At the ML-r2SCAN+rVV10 level, SiAlYON glass (22.7 at.% Si, 10.6 at.% Al, 5.9 at.% Y, 42.6 at.% O and 18.3 at.% N) (remark: a learned potential made the glass) shows a formation energy of -2.55 eV/atom.